Surrogate-model predictions

When O on Si's site next to interstitial N in α-quartz SiO2 [P3221] is calculated with ML-predicted DFT-HSE06, the complex binding energy for (O_Si-N_i)²⁻ from O_Si⁻ + N_i⁻ (positive if bound) is 1.7 eV. We ran ML-predicted DFT-HSE06 on an antimony–vacancy defect pair (Sb_La–V_La) in hexagonal La2O3 and found that its complex binding energy for neutral pair from neutral constituents (positive if bound) is 3.72 eV. When a sulfur–iron defect pair (S_O–Fe_i) in monoclinic Ga2O3 is calculated with ML-estimated DFT-HSE06, the complex binding energy for neutral pair from neutral constituents (positive if bound) is 0.05 eV. When a nitrogen–titanium defect pair (N_O–Ti_Ge) in quartz-type GeO2 is calculated with surrogate DFT-HSE06, the complex binding energy for neutral pair from neutral constituents (positive if bound) is -0.24 eV. When Ta on Hf's site next to interstitial Ni in HfO2 [Pca21] is calculated with surrogate DFT-HSE06, the complex binding energy for (Ta_Hf-Ni_i)⁷⁻ from Ta_Hf⁵⁻ + Ni_i²⁻ (positive if bound) is 0.04 eV. When a lanthanum–chromium defect pair (La_Ga–Cr_i) in wurtzite GaN [P63mc] is calculated with estimated DFT-HSE06, the complex binding energy for Fermi energy at the valence band edge (positive if bound) is 0.15 eV. When a vacancy–potassium defect pair (V_As–K_i) in CuAu-I ordered InGaAs2 (compositionally ordered alloy) is calculated with ML-DFT-HSE06, the complex binding energy for (V_As-K_i)⁰ from V_As⁺ + K_i⁺ + 2 e⁻ (positive if bound) is 0.32 eV. When a sulfur–sodium defect pair (S_Si–Na_i) in 4H-SiC is calculated with surrogate DFT-HSE06, the complex binding energy for (S_Si-Na_i)⁰ from S_Si⁰ + Na_i⁺ + e⁻ (positive if bound) is 0.83 eV. We ran ML-predicted DFT-HSE06 on N on C's site next to interstitial vanadium (V, which isn't a vacancy) in C [Fd-3m] and found that its complex binding energy for Fermi energy at the valence band edge (positive if bound) is -1.41 eV. When a defect pair of oxygen incorporated on the sulfur sublattice and vanadium at an interstitial site in cubic ZnS is calculated with surrogate DFT-HSE06, the complex binding energy for (O_S-vanadium_i)⁰ from O_S⁰ + vanadium_i⁰ (positive if bound) is 0.55 eV. When a hafnium–nickel defect pair (Hf_In–Ni_i) in bixbyite In2O3 [Ia-3] is calculated with surrogate DFT-HSE06, the complex binding energy for neutral pair from neutral constituents (positive if bound) is 0.03 eV. We ran ML-DFT-HSE06 on a calcium–copper defect pair (Ca_Ga–Cu_i) in ZB GaAs and found that its complex binding energy for Fermi energy at the conduction band edge (positive if bound) is 0.53 eV. We ran ML-estimated DFT-HSE06 on an aluminum–lithium defect pair (Al_In–Li_Zn) in monoclinic InGaZnO4 [P2/m] (compositionally ordered alloy) and found that its complex binding energy for (Al_In-Li_Zn)⁻ from Al_In⁰ + Li_Zn⁻ (positive if bound) is 0.03 eV. When a germanium–rhenium defect pair (Ge_Hf–Re_Zr) in monoclinic HfZrO4 [Pc] (compositionally ordered alloy) is calculated with surrogate DFT-HSE06, the complex binding energy for (Ge_Hf-Re_Zr)⁰ from Ge_Hf⁰ + Re_Zr⁰ (positive if bound) is 0.1 eV. We ran surrogate DFT-HSE06 on an yttrium–yttrium defect pair (Y_In–Y_In) in zinc blende InP [F-43m] and found that its complex binding energy for neutral pair from neutral constituents (positive if bound) is -0.07 eV. When an iron–tantalum defect pair (Fe_Al–Ta_Al) in sapphire (Al2O3) is calculated with ML-estimated DFT-HSE06, the complex binding energy for (Fe_Al-Ta_Al)⁺ from Fe_Al⁻ + Ta_Al²⁺ (positive if bound) is 1.57 eV. We ran ML-predicted DFT-HSE06 on a vacancy–chlorine defect pair (V_Sn–Cl_i) in cassiterite (SnO2) and found that its complex binding energy for neutral pair from neutral constituents (positive if bound) is 3.82 eV. When Se on Si's site next to interstitial H in diamond cubic Si [Fd-3m] is calculated with surrogate DFT-HSE06, the complex binding energy for neutral pair from neutral constituents (positive if bound) is 1.68 eV. We ran ML-estimated DFT-HSE06 on a gallium–tungsten defect pair (Ga_Al–W_Al) in zinc blende AlAs and found that its complex binding energy for Fermi energy at the conduction band edge (positive if bound) is 0.03 eV. We ran ML-DFT-HSE06 on a phosphorus–strontium defect pair (P_Zr–Sr_Zr) in monoclinic ZrO2 [P21/c] and found that its complex binding energy for (P_Zr-Sr_Zr)⁻ from P_Zr⁺ + Sr_Zr²⁻ (positive if bound) is 1.19 eV. When a barium–vacancy defect pair (Ba_Mg–V_O) in periclase (MgO) is calculated with ML-estimated DFT-HSE06, the complex binding energy for Fermi energy at mid-gap (positive if bound) is 1.13 eV. When a magnesium–tin defect pair (Mg_Si–Sn_Si) in sinoite (Si2N2O) is calculated with ML-DFT-HSE06, the complex binding energy for neutral pair from neutral constituents (positive if bound) is 0.59 eV.